These calculated values have been blurred a little, so none is exact

Task: estimate the approximate HSE06 result for the O-on-N substitution immediately neighbouring substitutional O on the N site in sinoite (Si2N2O) (remark: the host may rearrange around O_N–O_N(0)).
Answer: fixed-charge binding energy (q = 0) 2.13 eV

Task: estimate the approximate HSE06 result for the F-on-O substitution adjacent to a single Hf atom replacing Al in alpha-Al2O3 (R-3c).
Answer: binding energy at E_F = mid-gap -0.89 eV

Task: estimate the approximate HSE06 result for a nearest-neighbor pair of Te at an As site and N at an As site in zinc-blende GaAs (F-43m).
Answer: binding energy (positive if they attract) (N_As(0) + Te_As(+1) → N_As–Te_As(+1)) -0.04 eV

Task: estimate the approximate r2SCAN result for N_O + V_O complex with charge +1 in HfO2 (polar orthorhombic).
Answer: migration energy (along [0 0 1]) 1.37 eV

Q: What does approximate r2SCAN give for diffusing K interstitials, q = +1 in GeO2 (P42/mnm) (rutile)?
A: The rate-limiting migration barrier (along [0 0 1]) is 0.25 eV.

Task: estimate the approximate HSE06 result for the nearest-neighbour pair of the Ca_Zr substitutional defect and a vacancy left by a missing O atom in monoclinic ZrO2 (P21/c).
Answer: transition level above valence band (-1/-2) 5.23 eV

Task: estimate the approximate HSE06 result for a nearest-neighbor pair of Zr on the Ga site and a Fe atom occupying a Ga site in β-Ga2O3.
Answer: complex binding energy for total charge 0 0.69 eV

Q: What does approximate HSE06 give for P in place of one C atom beside an As atom occupying a C site in diamond (remark: As_C–P_C(0) has rearranged away from the named sites; the host may rearrange around As_C–P_C(0))?
A: The E(+2/0) − E_VBM is 2.6 eV.

Q: What does approximate HSE06 give for Si on the Ga site next to interstitial F in wurtzite GaN (P63mc) (remark: Si_Ga–F_i(+2) can rearrange into a lower defect)?
A: The transition level for +2/0 relative to the VBM is 0.25 eV.

Q: What does approximate r2SCAN give for interstitially diffusing B in orthorhombic NiSi?
A: The migration barrier (along [1 0 0]) is 1.25 eV.

Task: estimate the approximate HSE06 result for the O_N-H_i pair in BN (F-43m).
Answer: fixed-charge binding energy for O_N(+1) + H_i(+1) → O_N–H_i(+2) -0.72 eV

Q: What does approximate HSE06 give for a single Si vacancy directly beside B at a site normally held by C in 3C-SiC (F-43m) (remark: B_C–v_Si(+1) can rearrange into a lower defect; B_C–v_Si(0) can rearrange into a lower defect)?
A: The (+1/0) level measured from the valence band maximum is 0.5 eV.

Q: What does approximate r2SCAN give for Zr_Y–V_Y pair in charge state -2 in rhombohedral YOF (remark: In r2SCAN the search met a form with two or more host atoms on other elements' sites, 3.0 eV under the path's top)?
A: The migration barrier (within the (0 0 1) plane) is 2.79 eV.

Task: estimate the approximate HSE06 result for the P_Si-Si_Hf complex in HfSiO4 (I41/amd) (remark: P_Si–Si_Hf(-4) may not be converged; the host may rearrange around P_Si–Si_Hf(-4)).
Answer: location of ε(-1/-4) above the valence band edge 5.83 eV

Task: estimate the approximate HSE06 result for Ga on Mg's site next to Sc on Mg's site in rock-salt MgO.
Answer: stabilization energy of the pair in Ga_Mg(-1) + Sc_Mg(+1) → Ga_Mg–Sc_Mg(0) 0.38 eV

Q: What does approximate r2SCAN give for Ag on the Nb site paired with a Nb vacancy in bcc Nb?
A: The hopping barrier for long-range diffusion (in all three dimensions) is 1.07 eV.

Q: What does approximate HSE06 give for a complex of tellurium replacing an arsenic atom and a vacant indium site in In0.5Ga0.5As, with In and Ga in alternate (001) planes (the real alloy is mostly random)?
A: The (-1/-2) level measured from the valence band maximum is 0.39 eV.

Task: estimate the approximate r2SCAN result for the 0 state of mobile interstitial Ge in silicon.
Answer: energy barrier for diffusion (excluding formation) (in all three dimensions) 0.14 eV

Q: What does approximate r2SCAN give for mobile interstitial Pt [0] in GaSb (zinc-blende)?
A: The migration barrier (in all three dimensions) is 0.03 eV.

Q: What does approximate HSE06 give for interstitial W atoms [0] in BAs (F-43m) (zinc-blende) (remark: In r2SCAN the search met a form with two or more host atoms on other elements' sites, 2.8 eV under the path's top)?
A: The long-range migration barrier (in all three dimensions) is 3.03 eV.

Task: estimate the approximate HSE06 result for tungsten at an indium site beside substitutional gallium on the zinc sublattice in crystalline InGaZnO4, with Ga and Zn ordered in rows (remark: Ga_Zn–W_In(+4) may not be converged; W_In(+3) may not be converged).
Answer: energy released by the reaction Ga_Zn(+1) + W_In(+3) → Ga_Zn–W_In(+4) -0.46 eV

Q: What does approximate HSE06 give for substitutional Sn on the In site adjacent to interstitial H in zinc-blende InP?
A: The neutral-state association energy is 1.2 eV.

Task: estimate the approximate HSE06 result for the nearest-neighbour configuration of a single B atom replacing Al and the Al vacancy in 2H-AlN (remark: B_Al–v_Al can rearrange into a lower defect; v_Al can rearrange into a lower defect).
Answer: binding energy for all-neutral constituents 0.35 eV

Q: What does approximate HSE06 give for the Ag_Zn-S_O complex in wurtzite ZnO?
A: The neutral complex dissociation energy is 1.26 eV.

Task: estimate the approximate HSE06 result for As on Si's site next to P on Si's site in SiGe, ordered as zinc blende (the real alloy is random) (remark: As_Si–P_Si(+1) can rearrange into a lower defect; As_Si–P_Si can rearrange into a lower defect).
Answer: (+2/+1) level measured from the valence band maximum 0.81 eV

Q: What does approximate HSE06 give for one C atom in place of a host Si atom and substitutional Mg on the Si site side by side in alpha-quartz SiO2 (P3221) (remark: C_Si–Mg_Si can rearrange into a lower defect)?
A: The transition level above valence band (-1/-2) is 3.86 eV.